Surrogate-model predictions for possibly hypothetical materials (not simulated directly):

LaScO3/KNb0.25Sb0.75O3 heterostructure on a (001) K0.5Ag0.5TaO3 substrate by an ML model of a dielectric-dependent hybrid + SOC (remark: this method failed a lab check) -> CBO (second layer − the first layer) -3.63 eV
β-Al1.25Ga0.75O3/β-Al0.5In0.25Ga1.25O3 heterostructure on a (010) β-Ga2O3 substrate by an ML model of a dielectric-dependent hybrid + SOC (remark: this method failed a lab check) -> CBO (second layer − the first layer) -1.06 eV
β-AlIn0.25Ga0.75O3/β-Al1.25In0.25Ga0.5O3 on β-Al1.5In0.5O3(−201) by an ML model of a dielectric-dependent hybrid + SOC (remark: this method failed a lab check) -> CBO (second layer − the first layer) 0.14 eV
SrTiO3/Ca0.5Pb0.5Sn0.5Ti0.5O3 heterostructure on a (001) Sr0.5Pb0.5Sn0.75Ti0.25O3 substrate by an ML model of a dielectric-dependent hybrid + SOC (remark: this method failed a lab check) -> CBO (second layer − the first layer) 0.76 eV
SrHfO3/K0.5Ag0.5NbO3 on BaSnO3(001) by an ML model of a dielectric-dependent hybrid + SOC (remark: this method failed a lab check) -> CBO (second layer − the first layer) -2.92 eV
KNbO3/KTa0.25Nb0.75O3 heterostructure on a (001) Ba0.5Pb0.5TiO3 substrate by an ML model of a dielectric-dependent hybrid + SOC (remark: this method failed a lab check) -> CBO (second layer − the first layer) 0.08 eV
Ca0.5Pb0.5ZrO3/SrSnO3 heterostructure on a (001) Ba0.5Sr0.5Zr0.75Hf0.25O3 substrate by an ML model of a dielectric-dependent hybrid + SOC (remark: this method failed a lab check) -> CBO (second layer − the first layer) -1.91 eV
Ca0.5Pb0.5SnO3/LaSc0.25In0.75O3 heterostructure on a (001) CaZrO3 substrate by an ML model of a dielectric-dependent hybrid + SOC (remark: this method failed a lab check) -> CBO (second layer − the first layer) 1.73 eV
La0.5Bi0.5LuO3/PbSnO3 heterostructure on a (001) PrScO3 substrate by an ML model of a dielectric-dependent hybrid + SOC (remark: this method failed a lab check) -> CBO (second layer − the first layer) -1.27 eV
CaZr0.5Ge0.5O3/NaTaO3 heterostructure on a (001) SrTiO3 substrate by an ML model of a dielectric-dependent hybrid + SOC (remark: this method failed a lab check) -> CBO (second layer − the first layer) -2.09 eV
β-Al1.25In0.25Ga0.5O3/β-Al0.25Ga1.75O3 on β-AlGaO3(010) by an ML model of a dielectric-dependent hybrid + SOC (remark: this method failed a lab check) -> CBO (second layer − the first layer) -0.48 eV
NaSbO3/PbSn0.75Ti0.25O3 on NaNbO3(001) by an ML model of a dielectric-dependent hybrid + SOC (remark: this method failed a lab check) -> CBO (second layer − the first layer) 1.39 eV
SrHf0.5Sn0.5O3/PbHf0.75Ti0.25O3 heterostructure on a (001) SrTiO3 substrate by an ML model of a dielectric-dependent hybrid + SOC (remark: this method failed a lab check) -> CBO (second layer − the first layer) -2.28 eV
LaInO3/BiInO3 heterostructure on a (001) PbSnO3 substrate by an ML model of a dielectric-dependent hybrid + SOC (remark: this method failed a lab check) -> CBO (second layer − the first layer) -0.72 eV
AgTa0.75Nb0.25O3/PbSnO3 heterostructure on a (001) SrSnO3 substrate by an ML model of a dielectric-dependent hybrid + SOC (remark: this method failed a lab check) -> CBO (second layer − the first layer) 0.15 eV
LaSc0.5In0.5O3/AgNbO3 heterostructure on a (001) BiGa0.75In0.25O3 substrate by an ML model of a dielectric-dependent hybrid + SOC (remark: this method failed a lab check) -> CBO (second layer − the first layer) -3.51 eV
β-In0.5Ga1.5O3/β-Al0.25In0.5Ga1.25O3 heterostructure on a (−201) β-Al0.75In0.25GaO3 substrate by an ML model of a dielectric-dependent hybrid + SOC (remark: this method failed a lab check) -> CBO (second layer − the first layer) 0.13 eV
BaSnO3/Sr0.5Pb0.5SnO3 heterostructure on a (001) SrTiO3 substrate by an ML model of a dielectric-dependent hybrid + SOC (remark: this method failed a lab check) -> CBO (second layer − the first layer) 0.88 eV
Ba0.5Pb0.5HfO3/La0.5Y0.5Al0.5Sc0.5O3 heterostructure on a (001) YIn0.75Lu0.25O3 substrate by an ML model of a dielectric-dependent hybrid + SOC (remark: this method failed a lab check) -> CBO (second layer − the first layer) 1.83 eV
β-Ga2O3/β-AlIn0.25Ga0.75O3 heterostructure on a (010) β-Al0.5Ga1.5O3 substrate by an ML model of a dielectric-dependent hybrid + SOC (remark: this method failed a lab check) -> CBO (second layer − the first layer) 0.61 eV
LaGa0.75Sc0.25O3/LaIn0.25Y0.75O3 heterostructure on a (001) SrTiO3 substrate by an ML model of a dielectric-dependent hybrid + SOC (remark: this method failed a lab check) -> CBO (second layer − the first layer) 0.00 eV
LaAlO3/KTaO3 on SrTiO3(001) by an ML model of a dielectric-dependent hybrid + SOC (remark: this method failed a lab check) -> CBO (second layer − the first layer) -1.79 eV
β-Al1.5Ga0.5O3/β-Al1.25In0.25Ga0.5O3 heterostructure on a (−201) β-Al0.25Ga1.75O3 substrate by an ML model of a dielectric-dependent hybrid + SOC (remark: this method failed a lab check) -> CBO (second layer − the first layer) -0.45 eV
β-Al1.25In0.5Ga0.25O3/β-Al0.75Ga1.25O3 heterostructure on a (010) β-Al1.25In0.25Ga0.5O3 substrate by an ML model of a dielectric-dependent hybrid + SOC (remark: this method failed a lab check) -> CBO (second layer − the first layer) 0.45 eV